| Crystal | Symmetry | Theory | Plasma frequency [eV] |
|---|---|---|---|
| Co3NiTe8 | C2/m, no. 12 | ML-r2SCAN+rVV10 | 4.11 |
| Sn3Pd2 | P4/mbm, no. 127 | ML-DFT-r2SCAN | 5.23 |
| Mn3Ni2AlC | Fd-3m | ML-DFT-r2SCAN | 1.77 |
| La2Ag5Ga3 | P-4m2, no. 115 | ML-DFT-r2SCAN | 3.86 |
| GaIr2Ni | P4/mmm, no. 123 | ML-DFT-r2SCAN | 5.30 |
| ZrCu2Al5 | I4/mmm, no. 139 | ML-DFT-r2SCAN | 4.77 |
| Zr12TaCrAs4P6 | P4/nmm, no. 129 | ML-DFT-r2SCAN | 2.78 |
| ScMg4Rh5 | P4/n, no. 85 | ML-DFT-r2SCAN | 5.87 |
| YScMn | Cmcm, no. 63 | ML-DFT-r2SCAN | 2.20 |
| Ba2Pt2Zn15 | R-3m, no. 166 | ML-DFT-r2SCAN | 3.77 |
| Al5VIn2Cu6Ir6 | Pca21 | ML-DFT-r2SCAN | 2.94 |
| SrCo2Si2 | Fddd, no. 70 | ML-DFT-r2SCAN | 2.81 |